B2 Ir3 Mg10 Sc8 Zn1 in No. 164, (0001) slab
functional: an ML model of the study of adsorption in HSE06 (starting from r2SCAN's structures)
adsorption energy of H by HSE06: -0.39 eV

Al2 Ni6 Y3 in No. 229, (110) slab
functional: an ML model of the study of adsorption in HSE06 (starting from r2SCAN's structures)
adsorption energy of O by HSE06: -2.91 eV

Ca2 N6 Ta3 in No. 12, (201̄) slab
functional: ML-r²SCAN
adsorption energy of HCOO by r2SCAN: -3.00 eV

Ca3 Ir1 Mn2 O9 in No. 166, (101̄1) slab
functional: ML-RPBE
adsorption energy of O by RPBE: 1.29 eV

Au1 Ba4 Pd1 in No. 160, (101̄1) slab
functional: an ML model of the study of adsorption in HSE06 (starting from r2SCAN's structures)
adsorption energy of H by HSE06: -0.49 eV

N3 P1 Tl2 in No. 36, (310) slab
functional: an ML model of the study of adsorption in HSE06+D4 (starting from r2SCAN's structures)
adsorption energy of S by HSE06+D4: -0.42 eV

Cu1 Lu1 Rb1 Se3 in No. 63, (131) slab
functional: an ML model of the study of adsorption in HSE06+D4 (starting from r2SCAN's structures)
adsorption energy of CH3 by HSE06+D4: 0.56 eV

Y3Ag4Ge4 in Immm, (001) surface
functional: an ML model of the study of adsorption in HSE06 (starting from r2SCAN's structures)
adsorption energy of O by HSE06: -1.56 eV

Ba1 C1 Cu1 in No. 15, (001) slab
functional: ML-RPBE
adsorption energy of N by RPBE: 0.38 eV

Ge4 O3 S1 in No. 160, (112̄0) slab
functional: ML-RPBE
adsorption energy of OH by RPBE: 0.32 eV

PbInO2 in R-3m, (01-18) surface
functional: ML-r²SCAN
adsorption energy of HCOO by r2SCAN: -1.44 eV

Al9 Hf5 Zr4 in No. 166, (0001) slab
functional: ML-r²SCAN
adsorption energy of H by r2SCAN: -0.92 eV

In1 Ni7 Sb2 in No. 10, (101) slab
functional: ML-r²SCAN
adsorption energy of F by r2SCAN: -0.42 eV

K2 Mn1 Ni1 S4 in No. 115, (100) slab
functional: an ML model of the study of adsorption in HSE06+D4 (starting from r2SCAN's structures)
adsorption energy of H by HSE06+D4: -0.30 eV

Al9 P1 S6 Th3 in No. 160, (112̄0) slab
functional: ML-RPBE
adsorption energy of N by RPBE: -1.29 eV

Ge3 Hf3 Zr2 in No. 193, (0001) slab
functional: ML-RPBE
adsorption energy of O by RPBE: -3.26 eV